ML estimates for real and hypothetical materials (not calculations).

LiTaN2 (space group Cm) / ML-HSE06 hybrid DFT (remark: without LO-TO splitting) / highest Γ-point phonon frequency 809 cm-1
BaCa<sub>3</sub>Ti<sub>4</sub>O<sub>12</sub> (space group I4mm) / ML-r2SCANh (remark: without LO-TO splitting) / highest Γ-point phonon frequency 840 cm-1
Na3V4P3O17 (space group P-3) / ML-r2SCAN+U (remark: without LO-TO splitting) / highest Γ-point phonon frequency 1149 cm-1
Sr<sub>2</sub>ZnO<sub>2</sub>(SeO<sub>4</sub>) (space group P1) / ML-HSE06 hybrid DFT (remark: without LO-TO splitting) / highest Γ-point phonon frequency 864 cm-1